Predictions of a model fitted to DFT for real and hypothetical materials (not first-principles results)

- Er2Pt/aluminum nitride (000-1): ML-r²SCAN with HSE06 band edges (remark: this method failed a lab check; 4f levels left out) Schottky barrier to the conduction band 2.03 eV